formula; functional; remark; valence band offset (K0.5Na0.5NbO3 relative to K0.5Ag0.5Ta0.25Nb0.75O3) [eV]
KxNa1−xNbO3 (x = 0.5)/K0.5Ag0.5Ta0.25Nb0.75O3 heterojunction, (001) orientation, at the in-plane lattice constant of KTa0.25Nb0.75O3; an ML model of a dielectric-dependent hybrid + SOC; this method failed a lab check; -0.20